# A fitted model's guesses for known or invented materials

[ML-r2SCAN+rVV10] Li₂VF₆ [C2/m]: predicted band gap = 0.79 eV
[ML-r2SCAN with HSE06 band edges] Bi₄Nb₂O₁₁ [P1̄], Nbᵢ, in the growth that favours it most (remark: further charges may be stable): formation energy with Fermi level in mid gap = 2.13 eV
[an ML model of a learned potential] Ge₂₃Si₁₄Te₆₃ glass: density = 4.84 g/cm³
[an ML model of a dielectric-dependent hybrid + SOC] β-Al0.25In0.25Ga1.5O3/β-Al0.75In0.5Ga0.75O3 on β-Al0.5In0.25Ga1.25O3(−201) (remark: this method failed a lab check): electron barrier from the first layer into the second = 0.13 eV
[ML-r2SCAN, quasi-harmonic to first order] ZrTiCu₄O₈ [Pmmm]: mean linear thermal expansion at 300 K by r2SCAN = 8.7 10⁻⁶/K
[ML-r2SCAN+rVV10, quasi-harmonic to first order] AuBSe [R3̄m]: mean linear thermal expansion at 300 K by r2SCAN = 7.3 10⁻⁶/K
[ML-r2SCAN+rVV10] 64.9ZrO₂–28.7MgO–6.4B₂O₃ glass (mol%) (remark: a learned potential made the glass): density = 4.69 g/cm³
[ML-r²SCAN] Na₄ZnCdPt₂O₈ [P2/c]: shear modulus = 56 GPa
[ML-r2SCAN+rVV10 with HSE06 band edges] LaNi₂ (111) on a gallium phosphide (100) substrate, coincidence cell 2 (remark: this method failed a lab check): electron barrier = 1.22 eV
[ML-GGA-PBEsol] Cr₃₅Os₁₂Ru₁₈ [R3̄m]: energy of formation = 0.06 eV per atom
[ML-r²SCAN] 61.7HfO₂–31.9CaO–6.4Al₂O₃ glass (mol%) (remark: a learned potential made the glass): static dielectric constant = 15.8
[ML-r2SCAN+rVV10 with HSE06 band edges] Ba2SrAl2P4 [C2/m], Sr vacancy, in the growth that favours it most (remark: further charges may be stable): formation energy with Fermi level in mid gap = 2.56 eV